# Approximate values from a learned model for possibly hypothetical materials (not calculations)

According to ML-r2SCAN+rVV10, non-crystalline Zr0.5Y0.35Hf0.15O1.82 (remark: a learned potential made the glass) has a Young's modulus of 133 GPa.